Formula, Symmetry, Method, α_direct at λ = 589 nm [per μm]
C12H9Cl2CuSe3Te, #9, ML-r²SCAN+rVV10 shifted to the HSE06 gap, 0
H28C29Br2N9O5F, P63mc, ML-r²SCAN+rVV10 shifted to the HSE06 gap, 0
Na2AuBr5, I4mm, ML-r²SCAN+rVV10 shifted to the HSE06 gap, 27
KSrFeO3, #64, ML-r²SCAN+U shifted to the HSE06 gap, 0
C14H14CoN10, #2, ML-r²SCAN+rVV10 shifted to the HSE06 gap, 0
Cs3NaU2Te6, #4, ML-r²SCAN+rVV10 shifted to the HSE06 gap, 5
Ba4As2BrCl, #10, ML-r²SCAN+rVV10 shifted to the HSE06 gap, 7
BiGaF6, #148, ML-r²SCAN shifted to the HSE06 gap with spin–orbit coupling, 0
Pb12H12Cl4CuN2, P-1, ML-r²SCAN+rVV10 shifted to the HSE06 gap, 0
BaSr2GeO4(O2), #36, ML-r²SCAN+rVV10 shifted to the HSE06 gap, 0
Rb2AgYF6, #155, ML-r²SCAN shifted to the HSE06 gap, 0
Mg3VGa3O10, #1, ML-r²SCAN shifted to the HSE06 gap, 0
Ca2LaV3FeSbO11, #19, ML-r²SCAN+U shifted to the HSE06 gap, 14
NaAgReF6, #8, ML-r²SCAN shifted to the HSE06 gap, 0
RbZnGaAs2, #60, ML-r²SCAN+rVV10 shifted to the HSE06 gap, 6
CsCa10Bi3P4, P2, ML-r²SCAN+rVV10 shifted to the HSE06 gap, 9
K3Pt2Br9, P21, ML-r²SCAN+U+rVV10 shifted to the HSE06 gap, 0
K2TlScBr6, #2, ML-r²SCAN shifted to the HSE06 gap with spin–orbit coupling, 0
S14H12MnN2O6, #14, ML-r²SCAN+rVV10 shifted to the HSE06 gap, 0
ZnFeV(PO4)2F2, #1, ML-r²SCAN+U shifted to the HSE06 gap, 0
Zn2Ag3GeC4O12, #147, ML-r²SCAN+rVV10 shifted to the HSE06 gap, 0
Na2SrCl4, #55, ML-r²SCAN+rVV10 shifted to the HSE06 gap, 0
BaMnGeS4, #43, ML-r²SCAN+rVV10 shifted to the HSE06 gap, 0
MnTl2IBr4Cl, #13, ML-r²SCAN+U+rVV10 shifted to the HSE06 gap, 13